AgInF4 (space group P21/c) by ML-r2SCAN+D4 -> estimated bandgap 1.35 eV
Ag2Cr3Sn4Si3O24 (space group C2) by ML-r2SCAN meta-GGA -> total (electronic + ionic) dielectric constant 10.0
SrCuSb2 (space group Pnma) by ML-r2SCAN+rVV10 -> bulk modulus 50.3 GPa
GdPS4 (space group P-42c), S vacancy by ML-r2SCAN+rVV10 with HSE06 band edges (remark: further charges may be stable) -> (+/0) thermodynamic transition level above the valence band edge 0.92 eV
Sr2La2TaGaSn2Pd8 (space group P4mm) by ML-r2SCAN meta-GGA -> intraband plasma frequency 3.37 eV
Sr2VN3 (space group Cmce), Si_{N} center by ML-HSE06 hybrid DFT (remark: further charges may be stable) -> (0/-) thermodynamic transition level above the valence band edge 1.59 eV
MgMnZnW (space group Fm-3m) by ML-r2SCAN, quasi-harmonic to first order -> average linear CTE at 300 K (r2SCAN) 13.2 ppm/°C
face-centered cubic Pt(111) on top of triclinic CaGe2O5(10-1) by ML-r2SCAN+rVV10 (remark: this method failed a lab check) -> interfacial work of separation 1.32 J m-2
interface between Ti2N and GaAs(110) by ML-r2SCAN with HSE06 band edges (remark: this method failed a lab check) -> n-type Schottky barrier height 0.53 eV
CaSbF5 (space group Pbcm) by ML-r2SCAN meta-GGA -> ΔHf -3.25 eV per atom
amorphous (HfO2)0.757(Ta2O5)0.081(SiO2)0.162 by ML-r2SCAN meta-GGA (remark: a learned potential made the glass) -> static relative permittivity 15.9
Pnma YF3(010) on Pmn21 WTe2(001) by ML-r2SCAN+rVV10 (remark: this method failed a lab check) -> interfacial work of separation 0.28 J m-2
Sc4Ni2PtGa (space group R-3m) by ML-r2SCAN meta-GGA -> estimated bandgap 0.00 eV
SbPt gate on a-HfO2 by ML-r2SCAN meta-GGA (remark: a learned potential made the glass; this method failed a lab check) -> effective work function 4.74 eV
Ba4Sc2Hf2O11 (space group P4/mmm) by ML-r2SCAN meta-GGA -> conduction-band effective mass 0.75 m0
Nb5ZnGe3 (10-11) (space group P6_3/mcm) by ML-r2SCAN meta-GGA -> vacuum work function 4.08 eV
monoclinic Ni3Sn4(100) deposited on monoclinic InNbO4(010) by ML-r2SCAN+rVV10 with HSE06 band edges (remark: this method failed a lab check) -> n-type Schottky barrier height 1.24 eV
Hf(SbO4)F (110) (space group C2/m), from the bulk band edges by ML-HSE06 hybrid DFT -> ionization potential 9.94 eV
Y2Ni6Ge3 (space group C2/m) by ML-r2SCAN meta-GGA -> intraband plasma frequency 2.95 eV
WSi2(101)–Na(110) interface by ML-r2SCAN+rVV10 (remark: this method failed a lab check) -> interfacial work of separation 1.53 J m-2
amorphous (Nb2O5)0.625(In2O3)0.161(SrO)0.214 by ML-r2SCAN meta-GGA (remark: a learned potential made the glass) -> static relative permittivity 20.1
AlAs0.0625P0.9375/Al0.875Ga0.125As0.875P0.125 on In0.3125Al0.6875P(001) by ML-HSE06 + SOC (remark: this method failed a lab check) -> VBM of the first layer relative to the second layer -0.43 eV
KxNa1−xTaO3 (x = 0.5)/BaGeO3 heterostructure, strained to GdScO3 (001) by an ML model of a dielectric-dependent hybrid + SOC (remark: this method failed a lab check) -> CBM of the second layer relative to the first layer -1.83 eV
K(110) on MoB(110) (α-MoB structure) by ML-r2SCAN+rVV10 (remark: this method failed a lab check) -> interfacial work of separation 1.16 J m-2
Ca2TeBr2 (0001) (space group P-3m1) by ML-r2SCAN meta-GGA -> ionization potential 6.19 eV
Al4Ga2O9 (space group P-3c1), Fe on Al's site by ML-HSE06 hybrid DFT (remark: further charges may be stable) -> (0/-) thermodynamic transition level above the valence band edge 4.23 eV
amorphous Si49Y34B17 oxynitride with 66% N by ML-r2SCAN+rVV10 (remark: a learned potential made the glass) -> mass density (ρ) 3.75 g/cm³
HfSiS–1L-WSSe (S side down) interface by ML-r2SCAN+rVV10 -> energy per unit area to separate the interface into unrelaxed slabs 0.29 J m-2
amorphous Ti0.8P0.2O2.1 on 4H-SiC by ML-r2SCAN with hybrid band edges (remark: a learned potential made the glass; this method failed a lab check) -> CBM of the insulator relative to the semiconductor 0.11 eV
Na8Zr3VO12 (101) (space group Pnma) by an ML model of the study of adsorption in HSE06 (starting from r2SCAN's structures) -> E_ads of CO (HSE06) -0.73 eV
IrPBi (space group R3), temperature: 300 by ML-r2SCAN meta-GGA -> Tr(κL)/3 of the isotopically pure material at 300 K (BTE, r2SCAN functional) 15.8 W/m·K
MgSnN2 (space group R-3m), (01-12) surface by ML-r2SCAN meta-GGA -> surface energy σ 1.72 J m-2